Formula & Space group & Case & Method & Enthalpy of solution from the pure element [eV] \\
\hline
Nb & Im-3m & dilute Se solute & ML-r²SCAN & -0.81 \\
Sb & R-3m & single hafnium impurity atom & ML-r2SCAN+rVV10 & 0.71 \\